Specification: ML-estimated lattice constant a of K3CoCl5 (I4/mcm, No. 140), 8.0 Å
Specification: ML-estimated thermal conductivity k of Cu3VS3.3Se0.7, 2.86 W/m·K
Specification: ML-estimated bulk modulus B of AsSeRh, 128 GPa
Specification: ML-estimated modulus of rigidity of CaKF3, 25 GPa
Specification: ML-estimated band gap of LiBiTeSe (R-3m, No. 166), 0.06 eV
Specification: ML-estimated bulk modulus B of Ta6GaGeC4, 260 GPa
Specification: ML-estimated lattice constant c of KSn2Sb2 [R-3m, No. 166], 2.96 nm
Specification: ML-estimated enthalpy of formation of Cr2FeSn (Fm-3m, No. 225), 0.02 eV atom⁻¹
Specification: ML-estimated band gap of CaTbO3, 5.23 eV
Specification: ML-estimated thermal conductivity k of Cd2Ge [Fm-3m], 17.0 W/m·K
Specification: ML-estimated resistivity of SrSbGe, 137 μΩ·cm
Specification: ML-estimated high-frequency dielectric constant of KHgCl2, 3.19